Calculated results with some random noise added

Calculations on C on O's site next to La on Zr's site in baddeleyite (ZrO2) with approximate HSE06 yield a binding energy of the neutral pair of 3.4 eV.

With approximate HSE06, we obtain for Ti on Si's site next to a vacancy of Si in 4H-SiC (remark: Ti_Si–v_Si(-1) can rearrange into a lower defect; Ti_Si–v_Si can rearrange into a lower defect; v_Si can rearrange into a lower defect) an energy lowering upon pairing, Ti_Si(0) + v_Si(-1) → Ti_Si–v_Si(-1) of 0.11 eV.